According to ML-r2SCAN+rVV10, a neutral Se vacancy (VSe) in Sb2SSe2 (space group R3m) (Se-rich conditions) has a ΔEf of 1.64 eV.
According to ML-r2SCAN, Mn3Ir4Zn8 (space group Imm2) has a bare plasma frequency ωpl of 3.29 eV.
According to ML-HSE06, Co2PtPb6Se11 (space group Cmmm) has an estimated electronic band gap of 0.00 eV.
At the ML-r2SCAN level, the crystalline HfMoC2/amorphous alumina interface, with 7 O/nm² at the interface (remark: a learned potential made the glass; this method failed a lab check) shows a Φm,eff of 4.53 eV.
According to ML-r2SCAN with HSE06 band edges, F on O's site in KNaLaNbO5 (space group P4/nmm) (in the growth that favours it most) (remark: further charges may be stable) has an energy of defect formation with the Fermi level at the gap centre of -0.69 eV.
According to ML-HSE06, NbGaBi6PdO14 (space group P-4) has an estimated electronic band gap of 2.47 eV.
According to ML-RPBE, the (041) face of CuCo3Dy3 (space group Cmcm) has a hydrogen adsorption energy calculated with the RPBE functional of -0.65 eV.
According to ML-r2SCAN+rVV10 with HSE06 band edges, cubic strontium titanate (110) grown on YAgS2(100) (Pnma) has a valence band offset Ev(SrTiO3) − Ev(YAgS2) of -2.02 eV.